# A fitted model's guesses for materials that may not exist (not simulated directly)

ML-r²SCAN+rVV10 run on LiBe₂ScTe₄ (space group I4̄2m, no. 121) finished: widest phonon gap = 115 cm-1
ML-r²SCAN+rVV10 run on GaAlSnTe (space group Cc, no. 9) finished: distance to the next conduction band = 0.1 eV